formula & space group & method & remark & highest-frequency Γ mode without LO–TO splitting [1/cm] \\
\hline
barium zinc pyrovanadate & P2$_1$/c, no. 14 & ML-r2SCAN & without LO-TO splitting & 977 \\
Li$_3$Fe$_2$As$_3$O$_{12}$ & R$\bar{3}$, no. 148 & ML-r2SCAN+U & without LO-TO splitting & 937 \\
TiHfSr$_4$O$_8$ & P$\bar{1}$, no. 2 & ML-r2SCAN0 & without LO-TO splitting & 802 \\
NaScO2 & R-3m & ML-HSE06 & without LO-TO splitting & 573 \\
Cu$_2$DyKB$_2$Se$_6$ & P$\bar{3}$, no. 147 & ML-HSE06 & without LO-TO splitting & 751 \\
silver aluminum sulfide & P$\bar{6}$2m, no. 189 & ML-r2SCAN & without LO-TO splitting & 466 \\
SeAu$_2$Te$_2$S$_6$ & P$\bar{1}$, no. 2 & ML-r2SCAN+rVV10 & without LO-TO splitting & 366 \\
Se$_3$Sb$_2$P & I222, no. 23 & ML-r2SCAN+rVV10 & without LO-TO splitting & 399 \\
Al$_2$SrSiO$_6$ & C2/c, no. 15 & ML-r2SCAN & without LO-TO splitting & 1082 \\
Ni$_3$K$_2$F$_8$ & R$\bar{3}$m, no. 166 & ML-r2SCAN+U+rVV10 & without LO-TO splitting & 462 \\
Cu2SnTeS2 & Cmc21 & ML-r2SCAN & without LO-TO splitting & 319 \\
Ru$_3$MnTc$_3$B$_3$ & P6$_3$mc, no. 186 & ML-r2SCAN & without LO-TO splitting & 627 \\
CoMnNa$_4$SeO$_7$ & R3m, no. 160 & ML-r2SCAN+U & without LO-TO splitting & 710 \\
Mn6V4Ag3Sn2P6O34 & P-1 & ML-r2SCAN+U & without LO-TO splitting & 1107 \\
MnBaO$_2$Cl & Cmcm, no. 63 & ML-r2SCAN+U & without LO-TO splitting & 660 \\
CoMg$_6$O$_7$ & R$\bar{3}$, no. 148 & ML-HSE06 & without LO-TO splitting & 603 \\
Sr2Nb2O7 & P2/c & ML-r2SCAN & without LO-TO splitting & 873 \\
W$_6$Mo$_4$Hg$_{10}$O$_{35}$ & P4/mmm, no. 123 & ML-r2SCAN & without LO-TO splitting & 981 \\
Ta$_4$Bi$_8$Y$_3$TmO$_{28}$ & P2/m, no. 10 & ML-r2SCAN & without LO-TO splitting & 814 \\
VRb$_4$F$_6$ & R$\bar{3}$c, no. 167 & ML-r2SCAN+U & without LO-TO splitting & 404 \\
ordered Ba$_2$Mg$_{0.5}$Zn$_{0.5}$ & P4/mmm, no. 123 & ML-r2SCAN & without LO-TO splitting & 153 \\
HfSr$_3$N$_4$ & C2/c, no. 15 & ML-r2SCAN & without LO-TO splitting & 965 \\
HoScS3 & Pnma & ML-r2SCAN+rVV10 & without LO-TO splitting & 372 \\
HgCaSi$_2$P$_4$ & I$\bar{4}$, no. 82 & ML-r2SCAN & without LO-TO splitting & 486 \\